* Co(10-10)–monolayer SnSe2 interface: ML-r2SCAN+rVV10 with HSE06 band edges (remark: this method failed a lab check) E_c − E_F at the interface 0.33 eV
* Tl2GeSe3 [P-1]: ML-DFT-r2SCAN high-frequency dielectric constant ε_∞ (r2SCAN) 8.2
* Ag4CdP12 [Pbcn, No. 60]: ML-DFT-r2SCAN average linear thermal expansion coefficient at room temperature 11.2 ppm/°C
* TiSe on Ge(111): ML-r2SCAN with HSE06 band edges (remark: this method failed a lab check) E_c − E_F at the interface 0.59 eV
* Ra21Cd14Sb4 [Fmmm, No. 69]: ML-r2SCAN+rVV10 formation energy from the elements -0.46 eV/atom
* ScB4 [P4/mbm, No. 127]: ML-r2SCAN+rVV10, quasi-harmonic to first order mean linear thermal expansion coefficient at room temperature from r2SCAN 6.2 ppm/°C
* orthorhombic BaCu2Se2(001) covered by rhombohedral FeBO3(10-14): ML-r2SCAN+rVV10 with HSE06 band edges VBO (film − the substrate) -2.53 eV
* Cd3Cu11Sn3TeSe6S9 [Fmm2, No. 42], (001) face: ML-r2SCAN+rVV10 γ_surf 0.54 J m⁻²
* Ba4LuPd3O12 [C2/m, No. 12]: ML-DFT-HSE06 predicted band gap 0.00 eV
* Zr7Be2Sb2O13 [Fmm2]: ML-DFT-r2SCAN static dielectric constant ε_0 22.0
* glassy SiCNH (atomic ratio Si:C:N:H = 41:11:9:39, 2.254 g/cm3): ML-DFT-r2SCAN (remark: a learned potential made the glass) static dielectric constant 10.0
* PdAs2S4 [Pca2_1, No. 29], (010) face: ML-r2SCAN+rVV10 ionization potential 5.70 eV
* InGaAs2S8 [P222]: ML-r2SCAN+rVV10 m_h 2.35 m₀
* glassy Ge0.69B0.18Zr0.13O1.91: ML-r2SCAN+rVV10 (remark: a learned potential made the glass) ΔE_form -2.07 eV/atom
* triclinic Mg2V2O7: ML-DFT-r2SCAN average lattice thermal conductivity κ_L at room temperature without isotope scattering (Boltzmann transport equation, r2SCAN) 2.58 W/(m K)
* CaNi(SiO3)2 [R-3, No. 148]: ML-r2SCAN+U and HSE06 high-frequency dielectric constant 3.00